Surrogate-model predictions

When I4/m Zr5Te4(100) on I-42d ZnSiAs2(110) is calculated with ML-r²SCAN+rVV10 (remark: this method failed a lab check: work of separation), the ideal work of separation (W<sub>sep</sub>) is 0.93 J/m².
We ran ML-r²SCAN+rVV10 on Pnma TiB(210) on F-43m BP(100) (remark: this method failed a lab check: work of separation) and found that its ideal work of separation (W<sub>sep</sub>) is 4.14 J/m².
When W<sub>2</sub>B(211) grown on Li(100) is calculated with ML-r²SCAN+rVV10, the ideal work of separation (W<sub>sep</sub>) is 2.46 J/m².
When P6/mmm LaGa2(10-12) on I41md NbP(001) is calculated with ML-r²SCAN+rVV10, the ideal work of separation (W<sub>sep</sub>) is 2.78 J/m².